Estimates only: a machine-learned model predicted what each named method would give, and no value below is a calculation or measurement. Some random noise has been added.

Within the ML-r²SCAN approximation, the interfacial work of separation for copper (001) on TiSi-terminated pentatitanium trisilicide (0001) with 5.2 atoms of S per square nanometre where the two meet (remark: not checked against measurements) takes the value about 1.3 J/m2.
Entry for the Zr interstitial complexed with a Sb atom occupying an O lattice site in tetragonal tin monoxide: ML-HSE06 binding energy (positive if they attract) (between neutral defects) = 0.4 eV.
The ML-r2SCAN+rVV10 data give the relaxed separation work for niobium (110) on TiO2-terminated barium titanate (001) with 12.6 atoms of Cr per square nanometre trapped beneath the film (remark: this method failed a lab check: a work of adhesion's change between two substrates) as 3.0 J/m2.
For the bismuth (0001)/cobalt disilicide (110) junction incorporating 9.2 atoms of Cl per square nanometre (remark: not checked against measurements), we find the ML-r²SCAN separation energy per unit area (after relaxation, impurity kept on the side that minimizes the energy) to be 0.03 J/m2.
Based on ML-r2SCAN+rVV10, the interfacial work of separation (both surfaces relaxed, impurity retained by the one that binds it more strongly) for tungsten trioxide (010) covered first with B at 5.4 atoms per nm² and then with palladium (111) (remark: this method failed a lab check: a work of adhesion's change between two substrates) is estimated at about 1.4 J/m2.
The ML-HSE06 prediction for the interstitial binding energy (relative to the existing neutral cluster and a distant neutral interstitial, positive if bound) of a vacancy with three Ga on neighbouring lattice sites in diamond cubic Si (Fd-3m) after capturing an interstitial Zn atom is about 3.3 eV.
The short answer is that the ML-HSE06 binding energy (positive if they attract) (between neutral defects) for O on Si's site next to interstitial Au in zinc-blende SiGe (F-43m, an ordered alloy) is 2.31 eV.
Checked the ML-HSE06 interstitial trapping energy for the complex formed when the Ta_i defect joins the vacancy-centred Si3V cluster in diamond-cubic Ge (Fd-3m) (remark: all defects neutral) and got about 3.7 eV.
The ML-r²SCAN data give the relaxed film-substrate work of separation for a film of silver (001) on baddeleyite-type zirconia (-111) with C at an areal density of 5.6 nm^-2 at the interface (remark: not checked against measurements) as 0.7 J/m2.
